Task: estimate the ML-r²SCAN+rVV10 result for amorphous Ge28Sb11Se28S33 (remark: a learned potential made the glass).
Answer: Young modulus 20.1 GPa

Q: What does ML-r²SCAN+rVV10 give for amorphous Ba45Mg42Sn13 oxide (remark: a learned potential made the glass)?
A: The Young modulus is 63 GPa.

Task: estimate the ML-r²SCAN+rVV10 result for glassy W–Si–O (17.6 at.% W, 9.9 at.% Si and 72.5 at.% O) (remark: a learned potential made the glass).
Answer: Young modulus 41.0 GPa

Task: estimate the ML-r2SCAN meta-GGA result for melt-quenched amorphous FeCoTiB (atomic ratio Fe:Co:Ti:B = 48:33:6:13) (remark: a learned potential made the glass; the modulus is about 15% above a fully relaxed glass's).
Answer: Young modulus 161 GPa

Task: estimate the ML-r²SCAN+rVV10 result for glassy Si–Ti–B–O (21.6 at.% Si, 7.2 at.% Ti, 5.5 at.% B and 65.8 at.% O) (remark: a learned potential made the glass).
Answer: Young modulus 56 GPa

Task: estimate the ML-r2SCAN meta-GGA result for melt-quenched amorphous CoAlSi (atomic ratio Co:Al:Si = 59:27:14) (remark: a learned potential made the glass; the modulus is about 15% above a fully relaxed glass's).
Answer: Young modulus 171 GPa

Task: estimate the ML-r2SCAN meta-GGA result for amorphous Fe70Si17As7Ta6 (remark: a learned potential made the glass; the modulus is about 15% above a fully relaxed glass's).
Answer: Young modulus 147 GPa

Q: What does ML-r2SCAN meta-GGA give for melt-quenched amorphous FeWB (atomic ratio Fe:W:B = 72:7:21) (remark: a learned potential made the glass; the modulus is about 15% above a fully relaxed glass's)?
A: The Young modulus is 182 GPa.

Q: What does ML-r²SCAN+rVV10 give for amorphous Al81Bi19 oxide (remark: a learned potential made the glass)?
A: The Young modulus is 122 GPa.

Task: estimate the ML-r²SCAN+rVV10 result for amorphous La64In20Sr16 oxide (remark: a learned potential made the glass).
Answer: Young modulus 73 GPa

Task: estimate the ML-r²SCAN+rVV10 result for glassy Y–Si–B–O–N (19.8 at.% Y, 17.3 at.% Si, 5.1 at.% B, 30.1 at.% O and 27.8 at.% N) (remark: a learned potential made the glass).
Answer: Young modulus 118 GPa

Q: What does ML-r2SCAN meta-GGA give for melt-quenched amorphous NiZrTa (atomic ratio Ni:Zr:Ta = 84:9:7) (remark: a learned potential made the glass; the modulus is about 15% above a fully relaxed glass's)?
A: The Young modulus is 128 GPa.

Task: estimate the ML-r²SCAN+rVV10 result for glassy ZnSe (atomic ratio Zn:Se = 9:91) (remark: a learned potential made the glass).
Answer: Young modulus 14.1 GPa

Q: What does ML-r²SCAN+rVV10 give for glassy Ti–Ga–Nb–O (19.3 at.% Ti, 13 at.% Ga, 2.8 at.% Nb and 65 at.% O) (remark: a learned potential made the glass)?
A: The Young modulus is 113 GPa.

Q: What does ML-r²SCAN+rVV10 give for glassy InSbS (atomic ratio In:Sb:S = 19:6:75) (remark: a learned potential made the glass)?
A: The Young modulus is 24.1 GPa.

Task: estimate the ML-r²SCAN+rVV10 result for glassy GeAsSe (atomic ratio Ge:As:Se = 33:28:39) (remark: a learned potential made the glass).
Answer: Young modulus 27.9 GPa

Q: What does ML-r²SCAN+rVV10 give for glassy Ta–La–Hf–O (17.68 at.% Ta, 14.08 at.% La, 0.98 at.% Hf and 67.27 at.% O) (remark: a learned potential made the glass)?
A: The Young modulus is 87 GPa.

Task: estimate the ML-r²SCAN+rVV10 result for amorphous Ge30Te46S24 (remark: a learned potential made the glass).
Answer: Young modulus 20.4 GPa

Q: What does ML-r²SCAN+rVV10 give for amorphous Mo57Bi43 oxide (remark: a learned potential made the glass)?
A: The Young modulus is 43.4 GPa.

Q: What does ML-r²SCAN+rVV10 give for glassy SiCN:H (6 at.% Si, 78 at.% C, 6 at.% N and 10 at.% H, 2.751 g/cc) (remark: a learned potential made the glass)?
A: The Young modulus is 409 GPa.

Q: What does ML-r²SCAN+rVV10 give for glassy GaTeSe (atomic ratio Ga:Te:Se = 52:22:26) (remark: a learned potential made the glass)?
A: The Young modulus is 45.0 GPa.

Q: What does ML-r²SCAN+rVV10 give for glassy KAsTe (atomic ratio K:As:Te = 20:7:73) (remark: a learned potential made the glass)?
A: The Young modulus is 18.7 GPa.

Task: estimate the ML-r2SCAN meta-GGA result for glassy AuNiP (atomic ratio Au:Ni:P = 33:22:45) (remark: a learned potential made the glass; the modulus is about 15% above a fully relaxed glass's).
Answer: Young modulus 70 GPa

Task: estimate the ML-r²SCAN+rVV10 result for glassy GeSiAs (atomic ratio Ge:Si:As = 59:33:8) (remark: a learned potential made the glass).
Answer: Young modulus 89 GPa